# Estimates from a network trained on simulations

Ru2Zn7 intermetallic (No. 162), (11-21) surface plane by ML-r2SCAN meta-GGA → WF 4.5 eV
Ba4Cr3SO12 (R-3m) by ML-HSE06 hybrid DFT → estimated bandgap 2.9 eV
Ti2SnC (P63/mmc) by ML-r2SCAN meta-GGA → bulk resistivity at room temperature 14 μΩ cm
LaCSi3 (I4mm) by ML-r2SCAN meta-GGA → bulk resistivity at room temperature 22 μΩ cm